Estimates, from a fitted model

Columns: ML-estimated energy gap [electron-volts]; ML-estimated enthalpy of formation [eV/atom]; ML-estimated Hill shear modulus [GPa]; ML-estimated Debye temperature [K]; ML-estimated melting point [kelvins]
Cd3Sb1.99Te0.01, 0.33 -0.07 12.8 147 749
P63cm Sr3YbB3O9, 3.86 -3.27 47.8 438 1831
I4/mmm KLiZnSe2, 2.96 -1.23 18.4 255 1228
Na3TbBr6, 4.93 -1.98 8.2 163 854
GeO, 1.97 -1.41 32.5 380 1023
ZnS0.85Te0.15, 2.98 -0.97 31.3 310 1733
F-43m TeS, 1.30 0.00 12.4 165 583
Ga0.87In0.13Sb, 0.59 -0.19 30.9 257 896
Ca11Si2N10, 2.40 -1.18 44.0 478 1772
CuFe0.97Mn0.03O2, 1.30 -1.34 46.5 423 1553
RbGdZnTe3, 2.04 -1.24 12.8 153 1332
Ho0.4Gd0.6Ta7O19, 4.37 -3.18 48.0 335 1846
Tm3FeMo2O12, 2.02 -2.86 56 390 1707
Cs4Hg0.94Sr0.06S4HO0.5, 2.23 -1.01 7.0 126 746
Ce0.97Fe0.03SF, 2.09 -3.32 45.7 342 1972
EuGd2Se4, 1.59 -2.16 29.6 218 1809
Li0.2Cu1.8ZnSnS4, 1.47 -0.63 28.1 308 1226
LiBiSe1.7O0.3, 0.58 -0.85 19.9 193 1022
K2NbCuO4, 3.09 -2.16 16.6 276 1167
HfS1.92Te0.08, 1.57 -1.73 26.3 231 1751
Pb0.5Sn0.5Se, 0.23 -0.46 24.9 184 1174
Te0.9977Bi0.0023O2, 3.54 -1.11 20.2 232 1009
Gd0.75Lu0.25CrO3, 3.13 -3.17 107 520 2576
Tl2CoGeSe4, 1.26 -0.39 12.5 159 934
C2/c Eu2Se4O11, 2.90 -1.76 21.5 259 922
Lu0.5Al0.5ClO, 6.57 -3.14 39.0 343 1476
P-1 K4TeO5, 3.31 -1.74 24.8 333 1260
Bi2Se1.49O1.51, 0.77 -0.83 27.0 190 1053
Ba2As0.2Bi1.8Se5, 0.95 -1.20 21.2 186 1271
Mn3FeCo3AgO11, 1.04 -1.59 64 480 1502
Al3SbP2, 1.85 -0.59 41.8 408 1762
I4/mmm Ba2CoK2(SeO)2, 1.85 -1.90 19.5 197 1350